Rough figures, taken from calculations and perturbed at random

Compound  Symmetry  System  Functional  Remark  Binding energy (isolated defects minus complex) for Al_Hf^{+} + Ta_Hf^{+} → (Al_Hf-Ta_Hf)^{2+} [eV]
hafnium oxide (HfO2)  Pca21, No. 29  (Ta_Hf + Al_Hf) complex  approximate HSE06  the host may rearrange around Al_Hf(+1)  0.35